Machine-learning estimates for materials that may not exist (not first-principles results)

ML-hybrid DFT (HSE06) predicts that Rb₁₄MgAl₇Tl₇O₂₉ [No. 82] has an estimated band gap of 2.7 eV.
ML-DFT (r2SCAN) predicts that C₁₃H₁₉ClO₃ [No. 2] has an electronic permittivity of 2.6.
ML-r²SCAN with HSE06 band edges predicts that Cl on O's site in Ba2InNbO6 [Fm-3m] (remark: further charges may be stable) has a transition level above valence band (0/-1) of 4.5 eV.
ML-r²SCAN+rVV10 predicts that amorphous SiN₀.₁₄₉ (mass density 2.335 g cm⁻³) (remark: a learned potential made the glass) has a Young's modulus of 124 GPa.
an ML model of a dielectric-dependent hybrid + SOC predicts that the interface of β-Al₀.₂₅In₀.₅Ga₁.₂₅O₃ with β-(AlₓGa₁₋ₓ)₂O₃ (x = 0.125) on a (010) β-In₀.₂₅Ga₁.₇₅O₃ substrate (remark: this method failed a lab check) has a hole barrier from the first layer into the second of 0.1 eV.
ML-DFT (r2SCAN) gives Ag₂Ca₂Si₃O₉ [No. 7] an electronic permittivity of 3.1.
ML-DFT (r2SCAN) predicts that Ti₆Fe₄Ge₃Sb₃Pd₈ [No. 123] has a phonon-limited resistivity at 300 K of 66 μΩ cm.
ML-r²SCAN+rVV10 with HSE06 band edges predicts that an Y atom occupying a Rb lattice site in ordered RbI₀.₆Br₀.₄ [No. 12] (defect formation energy minimized over growth conditions) (remark: further charges may be stable) has a formation energy with Fermi level in mid gap of -0.2 eV.
ML-r²SCAN with HSE06's shift predicts that amorphous Ge82Si14Se4 oxide (remark: a learned potential made the glass; this method failed a lab check) has an estimated Tauc gap of 5.0 eV.
ML-r²SCAN+rVV10 gives the (311) face of Mg₃ZnCd₅GeSe₁₀ [No. 40] (from the bulk band edges) an ionization energy of 5.4 eV.
ML-DFT (r2SCAN) gives Sn in dilute solid solution in zirconium [No. 194] a heat of solution from its element of -1.3 eV.
ML-DFT (r2SCAN) gives Si₃Co on an a-HfO₂ substrate (remark: a learned potential made the glass) a unrelaxed work of separation of 1.8 J/m².